formula; symmetry; functional; result
triclinic Au1 Ba1 Ca1 Cu1 F9; P-1; ML-DFT (r2SCAN); ΔE to next VB (same spin) 0.33 eV
Sm2Y6Co3NiC10; P-1; ML-DFT (r2SCAN); C33 215 GPa